Surrogate-model predictions

Q: What does ML-estimated HSE06 hybrid DFT give for C on P's site next to interstitial vanadium (V, which isn't a vacancy) in zinc-blende GaP in F-43m?
A: The association energy for neutral pair from neutral constituents (energy cost of separating the pair) is 2.43 eV.